Task: estimate the ML-r2SCAN+rVV10 result for amorphous Sb-Zr-Se (32 at.% Zr and 31 at.% Se, balance Sb) (remark: a learned potential made the glass).
Answer: density 5.94 g/cm^3